crystal; symmetry; case; functional; remark; ΔH_f (E_F = E_VBM + E_g/2) [eV]
IrSbTe; #198; Pa on the Te site, in the growth limit that most favours this defect; ML-r2SCAN with HSE06 band edges; further charges may be stable; 2.62